However they are worded, all statements below give machine-learned estimates of the named method's results, not calculations or measurements. Some random noise has been added.

For the segregation energy per dopant atom for the hydrogen interstitial at the interface that Si(110) forms with GdSi2 (ThSi2 type) (remark: an idealized interface), the ML-estimated DFT-r2SCAN value is -1.5 eV.
The ML-estimated DFT-r2SCAN prediction for the segregation energy of arsenic on the Si sublattice placed at the VPt-on-SiGe(110) interface (remark: an idealized interface) is -1.0 eV.
The ML-estimated DFT-r2SCAN prediction for the dopant segregation energy (positive if the dopant prefers the semiconductor interior to every interface site) of bismuth on a host lattice site in the interfacial region of WB/Si(001) (remark: an idealized interface) is -0.8 eV.
Using ML-estimated DFT-r2SCAN, we find that the bulk-to-interface segregation energy for one niobium atom in an interstitial position located at the Ge(110)/NbSi2 (CrSi2 type) boundary (remark: an idealized interface) is about -3.1 eV.
Estimated segregation energy (energy change on moving the dopant from inside the semiconductor to its most stable interface site) for a single phosphorus atom replacing Si at the interface of Si(001) with an overlayer of Zr3Ga2 (remark: an idealized interface) (ML-estimated DFT-r2SCAN): about -0.6 eV.
For the segregation energy per atom (most stable interface position minus a position inside the semiconductor) of a single hafnium interstitial at the boundary between Si(001) and a film of RhSn2 (remark: an idealized interface), ML-estimated DFT-r2SCAN yields -3.7 eV.
Note on a substitutional nitrogen atom at the boundary between Ge(001) and a film of Au2Ga (remark: an idealized interface): segregation energy (dopant energy at the best interface site minus that inside the semiconductor) with ML-estimated DFT-r2SCAN is -1.4 eV.
For a single silver interstitial at the amorphous SiO1.22N0.52/Si(001) interface (remark: an idealized interface; a learned potential made the glass), the bulk-to-interface segregation energy at the ML-estimated DFT-r2SCAN level of theory is -1.7 eV.
